A fitted model's guesses for real and hypothetical materials (not calculations)

When the (11-1) surface of HgZnSe2 in C2/c is calculated with ML-r²SCAN+rVV10, the ionization potential (IP) is 5.84 eV.
We ran ML-r2SCAN meta-GGA on the (201) surface of Rb3VSe4 in Pnma and found that its ionization potential (IP) is 4.24 eV.
We ran ML-r²SCAN+rVV10 on the (110) surface of Tl3NbTe4 in I-43m and found that its ionization potential (IP) is 5.05 eV.
We ran ML-r2SCAN meta-GGA on the (021) surface of Cu$_{3}$ScO$_{6}$ in C2/c and found that its ionization potential (IP) is 6.62 eV.
We ran ML-r²SCAN+rVV10 on the (100) surface of Ni3BeO4 in Pbcm and found that its ionization potential (IP) is 5.02 eV.
When the (001) surface of YGaS$_{3}$ in P2$_{1}$/m is calculated with ML-r2SCAN meta-GGA, the ionization potential (IP) is 6.94 eV.
We ran ML-r2SCAN meta-GGA on the (201) surface of ordered Cs$_{0.5}$Li$_{1.5}$Se in C2/m and found that its ionization potential (IP) is 3.63 eV.
We ran ML-r2SCAN meta-GGA on the (011) surface of KNaB$_{12}$H$_{12}$ in P1 and found that its ionization potential (IP) is 7.20 eV.
We ran ML-r2SCAN meta-GGA on the (100) surface of Fe$_{2}$SBr$_{2}$ in Fmm2 and found that its ionization potential (IP) is 5.41 eV.
When the (101) surface of K$_{3}$LiMo$_{3}$Se$_{5}$ in P-1 is calculated with ML-r2SCAN meta-GGA, the ionization potential (IP) is 3.27 eV.
When the (111) surface of RbKO in P1 is calculated with ML-r2SCAN meta-GGA, the ionization potential (IP) is 1.61 eV.
We ran ML-r²SCAN+rVV10 on the (001) surface of RaPb8O4F22 in P21 and found that its ionization potential (IP) is 7.70 eV.
We ran ML-r²SCAN+U on the (0001) surface of B$_{3}$CrO$_{6}$ in R-3 and found that its ionization potential (IP) is 6.70 eV.
When the (10-1) surface of KNa$_{2}$(OH)$_{3}$ in P2$_{1}$/m is calculated with ML-r²SCAN+rVV10, the ionization potential (IP) is 4.14 eV.
We ran ML-r²SCAN+D4 on the (3-1-21) surface of HfGeBr$_{3}$Cl$_{3}$ in R3 and found that its ionization potential (IP) is 7.10 eV.
When the (100) surface of Cu$_{3}$PdO$_{4}$ in Cmmm is calculated with ML-r²SCAN+U, the ionization potential (IP) is 5.62 eV.
When the (4-3-11) surface of CaTiSb$_{2}$O$_{8}$ in R-3 is calculated with ML-r2SCAN meta-GGA, the ionization potential (IP) is 7.41 eV.
When the (01-12) surface of MgHf(BO$_{3}$)$_{2}$ in R-3 is calculated with ML-r2SCAN meta-GGA, the ionization potential (IP) is 8.17 eV.
When the (001) surface of Rb$_{4}$ZnSeS$_{2}$ in P2$_{1}$/c is calculated with ML-r2SCAN meta-GGA, the ionization potential (IP) is 3.18 eV.
We ran ML-r2SCAN meta-GGA on the (10-10) surface of Pb$_{6}$SiS$_{8}$ in P6$_{3}$mc and found that its ionization potential (IP) is 5.11 eV.
When the (0001) surface of BaIBr in P-3m1 is calculated with ML-r²SCAN+rVV10, the ionization potential (IP) is 7.19 eV.
When the (11-20) surface of MnO (manganese(II) oxide) in R3m is calculated with ML-r2SCAN meta-GGA, the ionization potential (IP) is 4.04 eV.
When the (10-1) surface of V3Sb(PO4)4 in Pm is calculated with ML-r²SCAN+U, the ionization potential (IP) is 6.20 eV.
We ran ML-r²SCAN+rVV10 on the (11-21) surface of Rb$_{3}$AcBi$_{2}$O$_{6}$ in P-3m1 and found that its ionization potential (IP) is 4.00 eV.